Estimated by a model fitted to DFT

P6322 Ni3N(11-21) on Pnma Ni2Si(001); surrogate r2SCAN+rVV10; work of separation: 3.88 J/m²
thorium monoselenide (100) [Fm-3m]/lanthanum yttrium oxide (100) [Pnma] junction; surrogate r2SCAN+rVV10 (remark: this method failed a lab check: work of separation); work of separation: 1.1 J/m²
potassium aurate (010) [Pmmm]/rubidium telluride (110) [Fm-3m] junction; surrogate r2SCAN+rVV10; work of separation: 0.24 J/m²
ditantalum silicide (211) [I4/mcm]/aluminum antimonide (100) [F-43m] junction; surrogate r2SCAN+rVV10 (remark: this method failed a lab check: work of separation); work of separation: 2.26 J/m²